To the reader: each result here is what a machine-learned model estimates the named functional would give, not a calculation or measurement. Some random noise has been added.

The ML-estimated HSE06 neutral-pair binding energy for the nearest-neighbour configuration of interstitial Cr and the Ti_i defect in Si (Fd-3m) is about 1.0 eV.
For an interstitial S atom at the interface that Ge(001) forms with GdSi2 (remark: an idealized interface), we find the ML-estimated r2SCAN energy of segregation (dopant at the optimal interface site minus dopant in the semiconductor) to be -4.2 eV.
In ML-estimated r2SCAN, the segregation energy (energy change on moving the dopant from inside the semiconductor to its most stable interface site) associated with the Hf3Ge2/Si(001) interface with a single Al interstitial (remark: an idealized interface) is -1.8 eV.
The ML-estimated r2SCAN functional places the relaxed work of separation (impurity left on the energetically preferred surface) for a film of Pt(111) on pseudobrookite-type Ta3N5(110) with a sheet density of 1.2e15 H atoms per cm² at the interface (remark: not checked against measurements) at 0.5 J/m2.
The ML-estimated HSE06 data give the total binding energy (neutral cluster relative to all its separate neutral parts, positive if bound) for the dopant-decorated vacancy PCV in silicon as about 2.3 eV.
Note that the ML-estimated r2SCAN+rVV10 work of separation for the Pt(111)/O-ended delafossite-type PtCoO2(0001) interface after the addition of an amount of Cl equivalent to 0.43 ML (remark: this method has passed no lab check, and failed one on pairs that react) is about 0.4 J/m2.
With ML-estimated r2SCAN, the interfacial segregation energy (energy at the preferred interface site, taking the semiconductor interior as zero) for the C_Si substitutional defect located at the Si(111)/Pt2Ge boundary (remark: an idealized interface) is 0.15 eV.
The ML-estimated HSE06 data give the pair dissociation energy (energy needed to split the neutral pair into isolated neutral defects) for a single N atom replacing As next to the C_B substitutional defect in BAs (F-43m) as about 0.9 eV.
Method: ML-estimated r2SCAN; property: interface segregation energy; structure: an interface between Y3Si5 and Ge(001) containing the Ta interstitial (remark: an idealized interface); value: -3.08 eV.
For the Bi(0001)/WO3(-101) (monoclinic tungsten trioxide structure) stack with 14.1 S atoms per square nanometre between the layers (remark: this method failed a lab check: a work of adhesion's change between two substrates), ML-estimated r2SCAN+rVV10 gives the relaxed film-substrate work of separation as 0.3 J/m2.
